Machine-learning estimates, not calculations

Q: What does ML-HSE06 give for a complex of an extra, interstitial N atom and a Na_i interstitial in diamond cubic Si?
A: The binding energy, neutral complex from neutral partners is 1.48 eV.

Q: What does estimated HSE06 give for a nearest-neighbor pair of niobium in place of one zirconium atom and substitutional magnesium on the zirconium sublattice in m-ZrO2 (remark: shallow levels aren't counted)?
A: The transition level above valence band (+2/+1) is 0.51 eV.

Q: What does ML-r2SCAN give for B_Hf with a neighbouring V_Hf with charge -5 in monoclinic HfO2?
A: The migration enthalpy is 2.67 eV.

Task: estimate the ML-HSE06 result for Y occupying one Hf site next to one S atom in place of a host O atom in HfZrO4 (Pc) (an ordered alloy).
Answer: binding energy of the +5 complex 1.19 eV

Q: What does ML-estimated HSE06 give for a nearest-neighbor pair of a Cl_i interstitial and Ag in place of one Si atom in 3C-SiC (remark: shallow levels aren't counted)?
A: The -1/-2 thermodynamic level below the CBM is 0.61 eV.